Machine-learning estimates, not calculations

He migration by the interstitial mechanism in InP [F-43m] (zinc-blende, charge 0) was studied in surrogate DFT-r2SCAN, where its migration barrier equals 0.78 eV.

Within surrogate DFT-HSE06, a substitutional Bi impurity complexed with a substitutional Te impurity in Ge (germanium) is found to have a binding energy (positive if they attract) (Bi_Ge(+1) + Te_Ge(+2) → Bi_Ge–Te_Ge(+3)) of -0.69 eV.

Within ML-DFT-HSE06, Hf substituting for Si complexed with Lu substituting for Si in quartz (silicon(IV) oxide) [No. 154] (remark: shallow levels aren't counted) is found to have a transition level above valence band (0/-1) of 2.4 eV.

Within ML-estimated DFT-HSE06, migration of the P_Al–V_Al pair in θ-aluminum(III) oxide [No. 12] (singly negative) is found to have a migration barrier of 3.74 eV.

Within ML-DFT-HSE06, As substituting for Hf complexed with B substituting for Hf in baddeleyite-type hafnium(IV) oxide is found to have a binding energy (positive if they attract) (between neutral defects) of 3.38 eV.

Within ML-DFT-HSE06, Ge substituting for Zr complexed with Si substituting for Zr in baddeleyite (zirconium(IV) oxide) (remark: shallow levels aren't counted) is found to have a transition level above valence band (-2/-3) of 5.18 eV.

Within surrogate DFT-HSE06, Ge on Si's site next to interstitial Na in β-Si3N4 [P63/m] is found to have a binding energy (positive if they attract) (Ge_Si(-2) + Na_i(+1) → Ge_Si–Na_i(-1)) of 2.02 eV.

Si on Zn's site next to interstitial Ni in zinc-blende ZnS [F-43m] was studied in ML-DFT-HSE06, where its binding energy (positive if they attract) (Si_Zn(+2) + Ni_i(0) → Si_Zn–Ni_i(+2)) equals 0.2 eV.